Estimates from a network trained on simulations for known or invented materials (not first-principles results).

When Li2Te2O7 in #4 is calculated with ML-r2SCANh, the low-frequency dielectric constant is 10.2. When a-Al0.8B0.2O1.5 on top of InGaP2 is calculated with ML-r2SCAN with hybrid band edges (remark: a learned potential made the glass; this method failed a lab check), the conduction band discontinuity (barrier for electrons) is 2.68 eV. When Co4Sb9As3 in R-3 is calculated with ML-r2SCAN+rVV10, the valence-band hole effective mass is 0.33 m0. When P4/nmm SrHCl(001) on Pmc21 InGaN2(100) [wurtzite (11-20)] is calculated with ML-r2SCAN+rVV10 with HSE06 band edges, the valence band offset of SrHCl with respect to InGaN2 is -1.43 eV. We ran ML-DFT (r2SCAN) on Ni21SnB20 in Pm-3m and found that its mean linear CTE at 300 K is 9.6 10⁻⁶/K. When Sr3Mg2AlAg9Pd in #156 is calculated with ML-DFT (r2SCAN), the predicted bandgap energy is 0.00 eV. When melt-quenched amorphous As15Sb18Si67 is calculated with an ML model of a learned potential, the dens. is 4.16 g cm⁻³. We ran ML-r2SCAN+rVV10 on K2Si2O5 in #146 and found that its valence-band hole effective mass is 14.5 m0. When Ti7FeNi2PdO19 in #11 is calculated with ML-hybrid DFT (HSE06), the predicted bandgap energy is 1.54 eV. We ran ML-r2SCAN+rVV10 on melt-quenched amorphous Co55B18H21C6 (2.402 g/cm3) (remark: a learned potential made the glass) and found that its E-modulus is 238 GPa. When the Tc-Pt-Al compound Tc4Pt3Al in #6 is calculated with ML-DFT (r2SCAN), the formation energy from the elements is -0.33 eV atom⁻¹. We ran ML-DFT (r2SCAN) on the palladium iridium boride Pd6Ir2B in #225 and found that its G is 48.2 GPa. We ran ML-DFT (r2SCAN) on O dissolved in Al at 650 K and found that its free energy of grain boundary segregation is -0.31 eV. We ran ML-DFT (r2SCAN) on crystalline Ti3ScN4 on an a-ZrO2 substrate, with 4.5 O/nm² at the interface (remark: a learned potential made the glass) and found that its rigid work of separation is 5.03 J m⁻². When amorphous Sb27Si13Te60 is calculated with an ML model of a learned potential, the dens. is 5.29 g cm⁻³. When IrZn on an a-SiO2 substrate is calculated with ML-DFT (r2SCAN) (remark: a learned potential made the glass; this method failed a lab check), the EWF is 3.99 eV. When the Sc-Hf-Pd-Au compound ScHfPdAu in #216 is calculated with ML-DFT (r2SCAN), the predicted bandgap energy is 0.00 eV. We ran ML-DFT (r2SCAN) on the (105) facet of Ti-Pd compound Ti2Pd in #139 and found that its workfunction is 3.92 eV. We ran ML-DFT (r2SCAN) on crystalline NbRe on amorphous HfO2 with 7 O/nm² between them (remark: a learned potential made the glass) and found that its rigid work of separation is 3.09 J m⁻². We ran ML-DFT (r2SCAN) on Bi6WO12 in R-3 (at 300 K) and found that its lattice contribution to thermal conductivity in the isotopically pure limit is 1.87 W/m·K. We ran ML-r2SCAN+rVV10 on amorphous Sb50Si30Zn20 oxide (remark: a learned potential made the glass) and found that its dens. is 4.71 g cm⁻³. When MgZrNbSi4Mo in #70 is calculated with ML-DFT (r2SCAN), the formation energy from the elements is -0.49 eV atom⁻¹. When RbNd3SeO6F2 in #1 is calculated with ML-DFT (r2SCAN) (remark: without LO-TO splitting), the top zone-centre optical mode is 786 1/cm. We ran ML-r2SCAN+rVV10 on a HoS(100) [Fm-3m]/W(110) [Im-3m] junction (remark: this method failed a lab check) and found that its work per unit area to separate the interface into two free surfaces is 2.28 J m⁻².